Machine-learned estimates follow: all values approximate what the named method would give, and none is a calculation or measurement. Some random noise has been added.

[ML-estimated HSE06] The binding energy (separated minus paired, all defects neutral) for the S-on-O substitution immediately neighbouring Pt occupying one Zn site in wurtzite ZnO is 1.15 eV.
The ML-estimated HSE06 functional places the defect-pair binding energy for Ni substituting for Sc paired with N on the O sublattice at nearest-neighbour distance in bixbyite Sc2O3 (remark: all defects neutral) at about 0.8 eV.
Estimated pair dissociation energy (energy needed to split the neutral pair into isolated neutral defects) for Zn at an interstitial site and a single Au interstitial on neighbouring sites in GeO2 (P42/mnm) (ML-estimated HSE06): 1.4 eV.
The table lists the ML-estimated HSE06 binding energy (energy released when two neutral defects form a neutral pair) for one Fe atom in an interstitial position as a nearest neighbour of Mn occupying one B site in bulk hexagonal BN as 2.55 eV.
The binding energy (separated minus paired, all defects neutral) that ML-estimated HSE06 assigns to In2O3 (Ia-3) with Cd on the In sublattice sitting right next to an interstitial Pd atom is 2.58 eV.
We consider the 1NN complex of the vanadium interstitial with the H_O substitutional defect in ZrO2 (P21/c), for which the ML-estimated HSE06 neutral-pair binding energy (positive when the pair is more stable than its separate neutral parts) is about 1.8 eV.
We consider F on the O sublattice and a single F atom replacing O on neighbouring sites in β-Ga2O3, for which the ML-estimated HSE06 binding energy (drop in energy from two distant neutral defects to one neutral pair) is -0.1 eV.
With the ML-estimated HSE06 functional, the complex binding energy (sum of the two neutral formation energies minus that of the neutral pair) for the first-neighbour pair formed by one B atom in an interstitial position and Zn at a site normally held by Si in α-quartz SiO2 works out to 8.81 eV.
Q: What is the ML-estimated HSE06 defect-defect binding energy for the first-neighbour pair formed by an empty Mo lattice site and Fe at a site normally held by Mo in monolayer MoSe2 (remark: all defects neutral)? A: 1.50 eV.
ML-estimated HSE06 predicts the pairwise binding energy for a complex of the Fe_i defect and the Nb-on-Al substitution at nearest-neighbour separation in AlN (P63mc) (remark: all defects neutral) to be about 0.2 eV.
The defect-defect binding energy for SnO2 (P42/mnm) with the P_O substitutional defect sitting right next to the Sb_O substitutional defect (remark: all defects neutral), according to ML-estimated HSE06, is about 1.0 eV.
Q: What is the ML-estimated HSE06 neutral binding energy (referenced to the two isolated neutral defects, positive if pairing is favoured) for the vanadium-on-Ga substitution directly beside O at a site normally held by As in InGaAs2? A: about 1.04 eV.
